| formula | space group | functional | wavelength (dip in reflectance) [nm] |
|---|---|---|---|
| monoclinic AlHf₄Pb | C2/m | ML-r2SCAN | 519 |